Machine-learning estimates for materials that may not exist:

According to ML-r²SCAN, LaSnGa in Imma has a solar absorptance of an opaque sample of 43 %. According to ML-r²SCAN, Zr9Cu2AuSe3 in P-6 has an energy of the lowest plasmon mode of 17 eV.